Values estimated by a neural network

Calculations on Rb2Be2VAsO8 (R3) with ML-r2SCAN meta-GGA yield a binding energy of the electron polaron of 354 meV.
Calculations on CsCaAs (P4/nmm) with ML-r2SCAN+rVV10 and r2SCAN yield a binding energy of the electron polaron of 29 meV.
With ML-r2SCAN meta-GGA, we obtain for Mg5Be2Zn10Hg3O20 (I-42m) a binding energy of the electron polaron of 64 meV.
With ML-r2SCAN meta-GGA, we obtain for Ca3Zn3(TeO6)(PO4)2 (P321) a binding energy of the electron polaron of 165 meV.
With ML-r2SCAN meta-GGA, we obtain for Ca2YSbO6 (Cm) a binding energy of the electron polaron of 153 meV.
With ML-r2SCAN meta-GGA, we obtain for strontium dialuminate (SrAl4O7) (I-43d) a binding energy of the electron polaron of 163 meV.
With ML-r2SCAN meta-GGA, we obtain for LaSnF5 (C2/c) a binding energy of the electron polaron of 278 meV.
Calculations on Ti6Cd2PtO15 (Fm-3m) with ML-r2SCAN meta-GGA yield a binding energy of the electron polaron of 161 meV.